Surrogate-model predictions

Te substituting for O and Te at a site normally held by O on neighbouring sites in alpha-quartz SiO2 (P3221) was studied in ML-estimated HSE06, where its pair binding energy (Te_O(0) + Te_O(+1) → Te_O–Te_O(+1)) equals 1.3 eV.
A complex of a Zn_Al substitution and a Na atom at an interstitial site in wurtzite AlN was studied in ML-predicted HSE06, where its binding energy at E_F = the valence band's top equals 0.17 eV.
Within estimated HSE06, As on Ga's site next to a vacancy of Ga in zinc-blende GaAs is found to have a charge-conserving binding energy for As_Ga(+2) + v_Ga(-2) → As_Ga–v_Ga(0) of 1.36 eV.
Within ML-HSE06, interstitial As diffusion in ZrSiO4 (I41/amd) (zircon-type, charge +5) is found to have an energy barrier for diffusion (excluding formation) of 1.41 eV.
Within surrogate HSE06, Hf on the Ga sublattice with Se occupying one N site as its nearest neighbour in wurtzite GaN is found to have a charge-conserving binding energy for Hf_Ga(+1) + Se_N(+1) → Hf_Ga–Se_N(+2) of -0.72 eV.
Within estimated HSE06, a complex of As at an O site and F on the O site in alpha-Al2O3 is found to have a binding energy of the +6 complex of -1.33 eV.
Within ML-HSE06, an interstitial Cu atom adjacent to the S_C substitutional defect in 3C-SiC is found to have a binding energy at E_F = mid-gap of -0.9 eV.
Within ML-HSE06, a complex of the Ca_Ge substitutional defect and substitutional Y on the Ge site at nearest-neighbour separation in rutile GeO2 (P42/mnm) (remark: shallow levels aren't counted) is found to have a thermodynamic 0/-1 level above the valence band of 1.04 eV.
Sc occupying one Si site paired with substitutional F on the O site at nearest-neighbour distance in orthorhombic Si2N2O was studied in surrogate HSE06, where its E_B (neutral) equals 5.44 eV.
Within estimated HSE06, Hf at a site normally held by Mg immediately neighbouring the Hf-on-Mg substitution in periclase (MgO) is found to have a binding energy (positive if they attract) (Hf_Mg(0) + Hf_Mg(+1) → Hf_Mg–Hf_Mg(+1)) of 0.78 eV.
As in place of one Y atom paired with a Nb atom occupying an Y site in bixbyite Y2O3 was studied in ML-HSE06, where its neutral complex dissociation energy equals 0.98 eV.
Vacancy-mediated yttrium diffusion in SnO2 (P42/mnm) (rutile, on Sn's site, paired with a vacancy of Sn, charge -5) was studied in ML-HSE06, where its energy barrier for diffusion (excluding formation) equals 2.76 eV.
Within ML-HSE06, a beryllium atom occupying a zirconium site paired with calcium on the zirconium site in monoclinic ZrO2 (P21/c) (remark: shallow levels aren't counted) is found to have a ε(0/-1) measured down from the conduction band edge of 3.85 eV.
Within surrogate HSE06, substitutional magnesium on the zirconium sublattice next to a titanium atom occupying a hafnium site in Hf0.5Zr0.5O2 in hafnia's polar orthorhombic form, with Hf and Zr in alternate (001) planes is found to have a binding energy when E_F lies at the conduction band's bottom of -0.53 eV.
Within surrogate HSE06, a complex of substitutional Re on the Hf sublattice and Ti in place of one Si atom in hafnon, HfSiO4 (remark: shallow levels aren't counted) is found to have a (-3/-4) level measured from the valence band maximum of 6.92 eV.
The Hf-on-Ga substitution as a nearest neighbour of one K atom in place of a host Ga atom in zinc-blende GaP (F-43m) was studied in surrogate HSE06, where its binding energy of the 0 complex equals 0.49 eV.